Estimated by a model fitted to DFT

Crystal; Symmetry; Case; Method; Remark; Result
zircon, ZrSiO4; -; substitutional Lu on the Si site paired with the Cl_O substitutional defect at nearest-neighbour distance; estimated HSE06; -; fixed-charge binding energy (q = 0) 0.97 eV
bixbyite Sc2O3; -; C_O-Sn_Sc pair; ML-HSE06; -; binding energy (positive if they attract) (C_O(-2) + Sn_Sc(-1) → C_O–Sn_Sc(-3)) -0.06 eV
α-Al2O3; -; single N atom replacing O next to the Be interstitial; ML-HSE06; shallow levels aren't counted; +5/+3 level relative to the VBM 0.38 eV
zinc-blende ZnSe; -; -1 state of vacancy-mediated In_Zn (V_Zn partner); ML-estimated r2SCAN; -; rate-limiting migration barrier 1.58 eV
rutile TiO2; -; Se_O substitutional defect next to K at a site normally held by Ti; estimated HSE06; shallow levels aren't counted; +3/+1 thermodynamic level (from VBM) 0.94 eV
Si; Fd-3m; Br migration by the vacancy mechanism, diamond-cubic, on Si's site, paired with a vacancy of Si, charge -1; ML-estimated r2SCAN; -; kinetic barrier to long-range diffusion 1.86 eV
beta-Si3N4; P63/m; Fe on Si's site next to I on N's site; ML-estimated HSE06; shallow levels aren't counted; +1/0 thermodynamic level below the CBM 3.18 eV
YF3; Pnma; interstitially diffusing Pd carrying total charge +2, orthorhombic; ML-HSE06; -; migration barrier 1.87 eV
zinc-blende GaAs; -; Sc_Ga substitutional defect adjacent to one Ti atom in place of a host Ga atom; ML-HSE06; -; binding energy (positive if they attract) (Fermi level at the conduction band's bottom) 0.04 eV
zinc-blende CdTe; -; Si_Cd-Cu_i complex; ML-predicted HSE06; shallow levels aren't counted; transition level above valence band (+3/+1) 0.82 eV
bixbyite In2O3; Ia-3; Sc on the In sublattice and Sc on the In sublattice side by side; ML-estimated HSE06; -; energy gain upon Sc_In(0) + Sc_In(0) → Sc_In–Sc_In(0) 0.04 eV
β-Ga2O3; -; B in place of one Ga atom next to N on the O site; ML-HSE06; -; binding energy (positive if they attract) (between neutral defects) 0.2 eV
BeO; -; S_i in charge state -2, wurtzite; surrogate r2SCAN; -; diffusion barrier 2.33 eV
α-quartz SiO2; -; complex of the Si interstitial and S at a site normally held by O at nearest-neighbour separation; surrogate HSE06; -; binding energy (positive if they attract) (Fermi level at the conduction band's bottom) 0.84 eV
hafnon, HfSiO4; -; Sn_Si substitutional defect immediately neighbouring a single Mo atom replacing Si; estimated HSE06; -; equilibrium binding energy at the valence band's top -0.17 eV
wurtzite GaN; -; empty N lattice site and La occupying one Ga site side by side; ML-HSE06; shallow levels aren't counted; +3/+2 transition level relative to the CBM (downward) 2.57 eV
monoclinic ZrO2; P21/c; complex of iron on the zirconium site and germanium at a zirconium site; surrogate HSE06; -; complex binding energy for total charge 0 0.23 eV
sinoite (Si2N2O); -; Al substituting for Si paired with a Ga atom occupying a Si site; ML-estimated HSE06; shallow levels aren't counted; thermodynamic +1/0 level above the valence band 0.15 eV
C-type Y2O3; -; complex of Cl in place of one O atom and an In atom occupying an Y site; ML-predicted HSE06; -; binding energy (positive if they attract) (Cl_O(0) + In_Y(-2) → Cl_O–In_Y(-2)) 0.98 eV
LaAlO3; -; Au on interstitial sites [+2], rhombohedral; ML-estimated HSE06; -; hopping barrier for long-range diffusion 1.95 eV
4H-SiC; P63mc; interstitial Fe atom and a single Pt atom replacing C side by side; ML-HSE06; -; charge-conserving binding energy for Pt_C(+1) + Fe_i(+1) → Pt_C–Fe_i(+2) 0.61 eV
2H-MoS2; -; H at an interstitial site and Sn at a site normally held by Mo side by side; estimated HSE06; -; E_B (neutral) 1.49 eV
wurtzite ZnO; P63mc; Be-on-Zn substitution paired with one Li atom in place of a host Zn atom at nearest-neighbour distance; ML-estimated HSE06; -; stabilization energy of the pair in Be_Zn(0) + Li_Zn(-1) → Be_Zn–Li_Zn(-1) 0.03 eV
rhombohedral YOF; -; Pt_i in the +1 charge state; ML-r2SCAN; -; kinetic barrier to long-range diffusion 1.76 eV